1. lanthanum gallium oxide (LaGaO3) [P63cm], (10-10) surface plane, from the bulk band edges: ML-HSE06 ionization energy 6.07 eV
2. (100) Cs6Hf3N3P4Sb3W surface [Pca21], from the bulk band edges: ML-HSE06 ionization energy 2.44 eV
3. divanadium pentoxide (V2O5) [Fdd2], (010) surface plane, from the bulk band edges: ML-r2SCAN ionization energy 9.24 eV
4. (11-20) O12Sc5Tl3 surface [R-3], from the bulk band edges: ML-HSE06 ionization energy 6.39 eV